1. Lu2Hf4Ga3N3 [Cmcm]: ML-r2SCAN meta-GGA bulk modulus 150 GPa